Estimated by a model fitted to DFT

ML-HSE06 gives a complex of aluminum in place of one scandium atom and a gallium atom occupying an oxygen site in cubic Sc2O3 (Ia-3) (remark: shallow levels aren't counted) a -1/-2 ionization level above the VBM of 4.73 eV.

ML-estimated HSE06 predicts that a complex of a single Sc atom replacing Zr and one C atom in an interstitial position at nearest-neighbour separation in monoclinic ZrO2 (P21/c) (remark: shallow levels aren't counted) has a transition level above valence band (-2/-3) of 3.88 eV.

ML-predicted HSE06 gives the nearest-neighbour pair of In occupying one B site and a vacancy on the B sublattice in h-BN (P63/mmc) (remark: shallow levels aren't counted) a ε(-2/-3) referenced to the valence band edge of 4.97 eV.

ML-predicted HSE06 gives P occupying one O site with Lu substituting for Hf as its nearest neighbour in monoclinic HfO2 (remark: shallow levels aren't counted) a transition level above valence band (+1/0) of 2.66 eV.

ML-predicted HSE06 predicts that a Sn atom occupying a Ga site paired with a F atom at an interstitial site in hexagonal GaN (remark: shallow levels aren't counted) has a position of the +2/0 level above the VBM of 0.12 eV.

ML-predicted HSE06 gives C at a Si site next to Pt substituting for C in 4H-SiC (P63mc) (remark: shallow levels aren't counted) a ε(+2/+1) above the valence band maximum of 0.78 eV.

estimated HSE06 gives F on O's site next to Sc on Cu's site in cuprite Cu2O (remark: shallow levels aren't counted) a +1/0 level, VBM-referenced of 1.67 eV.

ML-estimated HSE06 gives the Na_Si-O_i pair in low quartz (SiO2) (remark: shallow levels aren't counted) a (+2/+1) level measured from the valence band maximum of 0.82 eV.

estimated HSE06 gives Sc at a Ga site beside substitutional N on the O sublattice in beta-Ga2O3 (C2/m) (remark: shallow levels aren't counted) an energy of the +4/+2 transition above the valence band top of 0.77 eV.

surrogate HSE06 predicts that the Nb_Al substitutional defect with an extra Ni atom between lattice sites as its nearest neighbour in alpha-Al2O3 (remark: shallow levels aren't counted) has a location of ε(+2/+1) above the valence band edge of 3.73 eV.

ML-estimated HSE06 predicts that the Al_Si-Cr_i complex in beta-Si3N4 (P63/m) (remark: shallow levels aren't counted) has a transition level above valence band (-1/-2) of 5.61 eV.

ML-estimated HSE06 gives substitutional Nb on the Ga site and substitutional Ge on the Zn site on neighbouring sites in InGaZnO4 (P2/m) (an ordered alloy) (remark: shallow levels aren't counted) a transition level above valence band (+4/+2) of 2.81 eV.

estimated HSE06 gives substitutional Ga on the Si site adjacent to the B-on-Si substitution in diamond cubic Si (remark: shallow levels aren't counted) a transition level above valence band (0/-1) of 0.21 eV.

ML-estimated HSE06 predicts that the Re_Al-Na_i pair in 2H-AlN (remark: shallow levels aren't counted) has a location of ε(0/-1) above the valence band edge of 5.21 eV.

surrogate HSE06 predicts that the La_Al-Zn_La complex in rhombohedral LaAlO3 (remark: shallow levels aren't counted) has a position of the +3/+2 level above the VBM of 0.19 eV.

estimated HSE06 gives the N-on-As substitution in the first coordination shell of Mo substituting for Ga in cubic GaAs (remark: shallow levels aren't counted) a transition level above valence band (0/-1) of 1.07 eV.

estimated HSE06 predicts that a Zr_Ge substitution next to a Be interstitial in alpha-quartz GeO2 (P3121) (remark: shallow levels aren't counted) has a ε(+2/0) above the valence band maximum of 4.4 eV.

ML-HSE06 predicts that Cu on Zn's site next to interstitial N in wurtzite ZnO (remark: shallow levels aren't counted) has a 0/-1 ionization level above the VBM of 1.92 eV.

ML-estimated HSE06 predicts that N on O's site next to Ti on La's site in hexagonal La2O3 (P-3m1) (remark: shallow levels aren't counted) has a position of the +6/+5 level above the VBM of 1.15 eV.

ML-predicted HSE06 gives a nearest-neighbor pair of interstitial Cl and a vacancy on the O site in α-BeO (remark: shallow levels aren't counted) a transition level above valence band (+1/0) of 5.94 eV.

ML-predicted HSE06 gives the Br_S-Cl_S pair in 2H-MoS2 (remark: shallow levels aren't counted) a transition level above valence band (+2/+1) of 0.58 eV.

ML-HSE06 predicts that a complex of a P atom occupying a Si site and a Be atom at an interstitial site in hafnon, HfSiO4 (remark: shallow levels aren't counted) has an energy of the -1/-3 transition above the valence band top of 6.12 eV.

estimated HSE06 predicts that the W_Ge substitutional defect in the first coordination shell of O at a site normally held by Si in SiGe, ordered as zinc blende (the real alloy is random) (remark: shallow levels aren't counted) has a ε(+2/+1) referenced to the valence band edge of 0.25 eV.

estimated HSE06 gives Zn at a Zr site beside Ta on the Hf site in Hf0.5Zr0.5O2 in hafnia's polar orthorhombic form, with Hf and Zr in alternate (001) planes (remark: shallow levels aren't counted) a -3/-5 thermodynamic level (from VBM) of 5.39 eV.